Approximate values from a learned model for known or invented materials (not first-principles results):

With ML-r²SCAN+rVV10 with HSE06 band edges, we obtain for a bromine dopant on a selenium site (BrSe) in monoclinic Zn$_{2}$Ge$_{2}$Se$_{5}$ in #14 (growth conditions most conducive to defect formation) (remark: further charges may be stable) a formation energy with Fermi level at valence band top (charge +1) of -0.07 eV.
With ML-r²SCAN with HSE06 band edges, we obtain for Cl on O's site in Zr2WO4(PO4)2 in Pbcn (in the growth that favours it most) (remark: further charges may be stable) a formation energy with Fermi level at valence band top (charge +1) of -1.79 eV.
With ML-r²SCAN with HSE06 band edges, we obtain for Tm on Sr's site in Sr3Al2P4 in C2/c (in the growth that favours it most) (remark: further charges may be stable) a formation energy with Fermi level at valence band top (charge +1) of -0.38 eV.
Calculations on a nitrogen vacancy (VN) in monoclinic gallium indium nitride Ga$_{3}$InN$_{4}$ in #8 (growth conditions most conducive to defect formation) with ML-r²SCAN with HSE06 band edges (remark: further charges may be stable) yield a formation energy with Fermi level at valence band top (charge +1) of -0.53 eV.
Calculations on Si on N's site in NbON in C2/m (in the growth that favours it most) with ML-r²SCAN with HSE06 band edges (remark: further charges may be stable) yield a formation energy with Fermi level at valence band top (charge +1) of 3.15 eV.
With ML-r²SCAN with HSE06 band edges, we obtain for a tellurium dopant on a nitrogen site (TeN) in orthorhombic La$_{7}$Se$_{2}$NO$_{9}$ in #41 (growth conditions most conducive to defect formation) (remark: further charges may be stable) a formation energy with Fermi level at valence band top (charge +1) of 0.82 eV.
Calculations on the hydrogen interstitial ($\mathrm{H_{i}}$) in trigonal silver scandium selenide AgScSe$_{2}$ in #164 (growth conditions most conducive to defect formation) with ML-r²SCAN with HSE06 band edges (remark: further charges may be stable) yield a formation energy with Fermi level at valence band top (charge +1) of 1.23 eV.
With ML-r²SCAN with HSE06 band edges, we obtain for a titanium dopant on an yttrium site (TiY) in orthorhombic YBO$_{2}$Se in #36 (growth conditions most conducive to defect formation) (remark: further charges may be stable) a formation energy with Fermi level at valence band top (charge +1) of -0.03 eV.
Calculations on a sulfur vacancy (VS) in orthorhombic magnesium cadmium sulfide MgCdS$_{2}$ in #26 (growth conditions most conducive to defect formation) with ML-r²SCAN with HSE06 band edges (remark: further charges may be stable) yield a formation energy with Fermi level at valence band top (charge +1) of 0.49 eV.
Calculations on Sn on Ga's site in AgGaSiS4 in I-4 (in the growth that favours it most) with ML-r²SCAN with HSE06 band edges (remark: further charges may be stable) yield a formation energy with Fermi level at valence band top (charge +1) of -1.02 eV.
With ML-r²SCAN with HSE06 band edges, we obtain for Mg on Sc's site in Ba3Sc4O9 in R-3m (in the growth that favours it most) (remark: further charges may be stable) a formation energy with Fermi level at valence band top (charge +1) of 0.89 eV.
Calculations on Te on S's site in Cd3TeS2 in Cc (in the growth that favours it most) with ML-r²SCAN with HSE06 band edges (remark: further charges may be stable) yield a formation energy with Fermi level at valence band top (charge +1) of 0.25 eV.
With ML-r²SCAN with HSE06 band edges, we obtain for a nitrogen dopant on an oxygen site (NO) in triclinic sodium indium oxide Na$_{3}$InO$_{3}$ in #2 (growth conditions most conducive to defect formation) (remark: further charges may be stable) a formation energy with Fermi level at valence band top (charge +1) of 1.42 eV.
Calculations on a fluorine dopant on a sulfur site (FS) in tetragonal silver zinc lead sulfide Ag$_{2}$ZnPbS$_{4}$ in #82 (growth conditions most conducive to defect formation) with ML-r²SCAN with HSE06 band edges (remark: further charges may be stable) yield a formation energy with Fermi level at valence band top (charge +1) of 0.38 eV.
Calculations on the hydrogen interstitial ($\mathrm{H_{i}}$) in hexagonal indium selenide InSe in #194 (growth conditions most conducive to defect formation) with ML-r²SCAN+rVV10 with HSE06 band edges (remark: further charges may be stable) yield a formation energy with Fermi level at valence band top (charge +1) of 1.24 eV.
With ML-r²SCAN with HSE06 band edges, we obtain for Co on Nb's site in NbO(AsO4) in P4/n (in the growth that favours it most) (remark: further charges may be stable) a formation energy with Fermi level at valence band top (charge +1) of 1.95 eV.
With ML-r²SCAN+rVV10 with HSE06 band edges, we obtain for a bromine dopant on a tellurium site (BrTe) in tetragonal strontium telluride SrTe$_{2}$ in #140 (growth conditions most conducive to defect formation) (remark: further charges may be stable) a formation energy with Fermi level at valence band top (charge +1) of 1.46 eV.
With ML-r²SCAN+rVV10 with HSE06 band edges, we obtain for Si on Ga's site in Ga4Sb3As in I-42m (in the growth that favours it most) (remark: further charges may be stable) a formation energy with Fermi level at valence band top (charge +1) of 0.28 eV.
Calculations on Nb on Mg's site in MgCdTe2 in Cm (in the growth that favours it most) with ML-r²SCAN+rVV10 with HSE06 band edges (remark: further charges may be stable) yield a formation energy with Fermi level at valence band top (charge +1) of 0.67 eV.
Calculations on a nitrogen dopant on an oxygen site (NO) in monoclinic Zn$_{2}$MoO$_{4}$(TeO$_{3}$) in #4 (growth conditions most conducive to defect formation) with ML-r²SCAN with HSE06 band edges (remark: further charges may be stable) yield a formation energy with Fermi level at valence band top (charge +1) of 2.73 eV.
Calculations on sulfur on the cadmium site (SCd) in rhombohedral Cd$_{4}$S$_{3}$Se in #160 (growth conditions most conducive to defect formation) with ML-r²SCAN+rVV10 with HSE06 band edges (remark: further charges may be stable) yield a formation energy with Fermi level at valence band top (charge +1) of 1.79 eV.
With ML-r²SCAN with HSE06 band edges, we obtain for V vacancy in YVO4 in I41/amd (in the growth that favours it most) (remark: further charges may be stable) a formation energy with Fermi level at valence band top (charge +1) of 3.53 eV.
Calculations on a carbon dopant on an oxygen site (CO) in monoclinic barium indium oxide BaIn$_{2}$O$_{4}$ in #14 (growth conditions most conducive to defect formation) with ML-r²SCAN with HSE06 band edges (remark: further charges may be stable) yield a formation energy with Fermi level at valence band top (charge +1) of 2.39 eV.
Calculations on a rhodium dopant on an oxygen site (RhO) in monoclinic Cd$_{2}$(SO$_{4}$)(OH)$_{2}$ in #15 (growth conditions most conducive to defect formation) with ML-r²SCAN with HSE06 band edges (remark: further charges may be stable) yield a formation energy with Fermi level at valence band top (charge +1) of 0.95 eV.